Every entry in this file is a machine-learned estimate of what the listed functional would return, not a calculated or measured result. Some random noise has been added.

The ML-estimated HSE06 result for the binding energy E_b for neutral pair from neutral constituents (isolated defects minus complex) of the S_Si–Naᵢ complex in silicon-I is about 0.8 eV.
Turning to the B_Ge substitutional defect at the interface between TiSi2 and Ge (001) (remark: an idealized interface), the ML-estimated r²SCAN dopant segregation energy amounts to -0.7 eV.
ML-estimated r2SCAN+rVV10 | Sn (100) on ZrSiO4 (100) with B at a dose of 1.0e15 cm^-2 where the two meet (remark: this method failed a lab check: a work of adhesion's change between two substrates) | separation energy per unit area (after relaxation, impurity kept on the side that minimizes the energy) | 0.7 J/m2
At the ML-estimated HSE06 level, the capture energy (drop in energy on adding one neutral interstitial to the neutral cluster) for a single PV defect in α-germanium with an extra Na atom between lattice sites attached is 1.93 eV.
Within the ML-estimated HSE06 approximation, the binding energy (positive if they attract) (between neutral defects) for a nearest-neighbor $\mathrm{Co_{Ge}}$–$\mathrm{Ta_{i}}$ pair in zinc-blende Si$_{0.5}$Ge$_{0.5}$ (an ordered alloy) takes the value 2.5 eV.
We consider the P3V cluster in diamond cubic Si (Fd-3m, #227), for which the ML-estimated HSE06 cluster binding energy (isolated neutral vacancy and dopants minus the neutral cluster) is about 5.1 eV.
[ML-estimated HSE06] The binding energy (positive if they attract) (between neutral defects) for a pair made of a vacant W site and a Pd interstitial in 2H-tungsten disulfide is 3.24 eV.
Going by ML-estimated HSE06, the association energy (energy released on pairing, with all species neutral) for MoTe2 monolayer with the Ni adatom sitting right next to an adsorbed Mn atom should be about 1.8 eV.
The entry for an extra Li atom between lattice sites at the interface that Ge (110) forms with NiSi (MnP type) (remark: an idealized interface) records the ML-estimated r²SCAN segregation energy (negative when the best interface site is more stable than a site inside the semiconductor) as -1.2 eV.
The binding energy (positive if they attract) (between neutral defects) for the sodium–palladium complex (Na_Ge–Pd_Si) in zinc-blende Si0.5Ge0.5 (alloy in an ordered configuration), according to ML-estimated HSE06, is 1.91 eV.
Result for a layer of Os (0001) on a substrate of tetragonal zirconia-structured HfO2 (101) with 13.4 atoms of S per square nanometre sandwiched between them (remark: not checked against measurements), ML-estimated r²SCAN level, film-substrate work of separation (including relaxation, with the impurity remaining on the surface where it is more stable): 0.0 J/m2.
With ML-estimated HSE06, the binding energy Eb (neutral pair from neutral constituents, isolated defects minus complex) for N on Si's site next to interstitial Na in diamond cubic Si (Fd-3m) is 1.7 eV.
With the ML-estimated HSE06 functional, the E_b (positive means attraction) for neutral defects for C on Zn's site next to interstitial Au in zinc-blende ZnSe (F-43m) works out to about 2.21 eV.
The pairing energy (neutral defects, energy released on pairing) for the F_O–Na_Be pair in bromellite (BeO), according to ML-estimated HSE06, is 7.0 eV.
The ML-estimated r²SCAN functional places the work of separation after relaxation for the Sn (100)/Hf-terminated HfB2 (0001) junction incorporating 7.8e14 atoms/cm² of S (remark: not checked against measurements) at about 0.3 J/m2.
